Surrogate-model predictions

Within estimated r2SCAN+rVV10, hexagonal MoTe2(0001) on top of rhombohedral SrNiF6(11-20) is found to have a work per unit area to separate the interface into two free surfaces of 0.6 J m-2.

cubic PdCu3(110) on top of cubic Pd16S7(110) was studied in estimated r2SCAN+rVV10, where its work per unit area to separate the interface into two free surfaces equals 3.17 J m-2.

Within estimated r2SCAN+rVV10, P-3m1 Ti2O(01-11) on F-43m AlP(110) (remark: this method failed a lab check: work of separation) is found to have a work per unit area to separate the interface into two free surfaces of 1.93 J m-2.

Cmcm YGe3(001) on P63mc CdBr2(0001) was studied in estimated r2SCAN+rVV10 (remark: this method failed a lab check: work of separation), where its work per unit area to separate the interface into two free surfaces equals 0.36 J m-2.

Al(001) on top of ZnAl2O4(001) was studied in estimated r2SCAN+rVV10 (remark: this method failed a lab check: a work of adhesion's change between two substrates), where its reversible work per unit area to separate the interface into two free surfaces equals 1.26 J m-2.

antifluorite Na2Te(110) on top of monoclinic InTaO4(010) was studied in estimated r2SCAN+rVV10, where its work per unit area to separate the interface into two free surfaces equals 1.01 J m-2.

Within estimated r2SCAN+rVV10, hexagonal LaSeF(0001) on top of cubic GaSb(111)A is found to have a work per unit area to separate the interface into two free surfaces of 0.85 J m-2.

Within estimated r2SCAN+rVV10, hexagonal NbSi2(10-11) on top of tetragonal Pt2Si(101) is found to have a work per unit area to separate the interface into two free surfaces of 2.97 J m-2.

Within estimated r2SCAN+rVV10, AlB2-type YbSi2(11-20) on top of cubic NdSe(100) is found to have a work per unit area to separate the interface into two free surfaces of 1.32 J m-2.

Within estimated r2SCAN+rVV10, γ-Ni(111) on top of hexagonal Mg(0001) is found to have a work per unit area to separate the interface into two free surfaces of 2.98 J m-2.

Within estimated r2SCAN+rVV10, orthorhombic PdSi(111) on top of hexagonal Nb2GaC(0001) is found to have a work per unit area to separate the interface into two free surfaces of 4.23 J m-2.

Within estimated r2SCAN+rVV10, CaF2-type NiSi2(111) on top of cubic Ca(100) is found to have a work per unit area to separate the interface into two free surfaces of 2.3 J m-2.

orthorhombic Ni2Si(100) on top of hexagonal Zr3Al3C5(0001) was studied in estimated r2SCAN+rVV10, where its work per unit area to separate the interface into two free surfaces equals 3.32 J m-2.

Within estimated r2SCAN+rVV10, Fm-3m HfN(100) on I4/mcm Mo2B(101) is found to have a work per unit area to separate the interface into two free surfaces of 3.46 J m-2.

Within estimated r2SCAN+rVV10, orthorhombic PtGe(011) on top of monoclinic Cu6Sn5(001) is found to have a work per unit area to separate the interface into two free surfaces of 1.97 J m-2.

Within estimated r2SCAN+rVV10, Fm-3m LaSe(100) on P42/nmc HfO2(101) (remark: this method failed a lab check: work of separation) is found to have a work per unit area to separate the interface into two free surfaces of 1.18 J m-2.